Neural-network predictions for materials that may not exist

When the (100) surface of KTa2NbAg2N6 (I-42d) is calculated with ML-r2SCAN+rVV10, the E_vac − E_VBM is 4.08 eV.

When the (21-30) surface of Mn2VS3 (P63/mcm) is calculated with ML-r2SCAN+rVV10, the surface formation energy is 1.01 J m⁻².

We ran ML-r²SCAN on the PdZn/a-SiO₂ interface (remark: a learned potential made the glass) and found that its unrelaxed Wad is 0.26 J m⁻².

We ran ML-r2SCAN+rVV10 with HSE06 band edges on the ZrSiO₄(100)/BaMg₂Sb₂(0001) heterojunction and found that its valence band offset of ZrSiO₄ with respect to BaMg₂Sb₂ is -4.73 eV.